Machine-learning estimates, not calculations

* Si, +2 state of interstitial Ni atoms, diamond-cubic: estimated HSE06 migration barrier 0.66 eV
* 4H-SiC, mobile interstitial In with charge +3: ML-predicted r2SCAN migration barrier 2.19 eV
* wurtzite GaN, V_N-C_i complex: surrogate HSE06 energy released by the reaction v_N(+1) + C_i(-1) → v_N–C_i(0) 2.68 eV
* polar orthorhombic hafnium oxide [Pca21], vanadium in an interstitial position complexed with I on the O site: ML-hybrid DFT (HSE06) pairing energy (I_O (q = +3) + vanadium_i (q = +3) ⇌ (I_O-vanadium_i) (q = +6), positive means attraction) -1.14 eV
* α-Al2O3, As_Al-Mg_Al pair: estimated HSE06 binding energy (positive if they attract) (As_Al(+2) + Mg_Al(-1) → As_Al–Mg_Al(+1)) 1.03 eV
* baddeleyite (ZrO2), Zr monovacancy directly beside Li on the Zr sublattice: ML-HSE06 (remark: shallow levels aren't counted) ε(0/-1) above the valence band maximum 1.03 eV
* β-Ga2O3, K interstitial paired with substitutional Fe on the Ga site at nearest-neighbour distance: surrogate HSE06 binding energy in the neutral charge state 1.09 eV
* α-quartz SiO2, P occupying one Si site and the Na_i defect side by side: surrogate HSE06 (remark: shallow levels aren't counted) 0/-2 ionization level above the VBM 7.5 eV
* tetragonal GeO2, 1NN complex of one Cl atom in place of a host O atom with a single S atom replacing O: ML-HSE06 (remark: shallow levels aren't counted) +5/+3 thermodynamic level (from VBM) 0.27 eV
* wurtzite AlN [P63mc], V_N-Ni_i complex: ML-estimated HSE06 energy released by the reaction v_N(+1) + Ni_i(+1) → v_N–Ni_i(+2) 0.4 eV
* zinc-blende GaAs, Cr_i interstitial beside S on the As site: ML-HSE06 (remark: shallow levels aren't counted) ε(+1/0) referenced to the valence band edge 1.24 eV
* β-Si3N4, Hf_Si-Li_i pair: ML-HSE06 (remark: shallow levels aren't counted) -1/-2 charge-state transition energy above the VBM 5.55 eV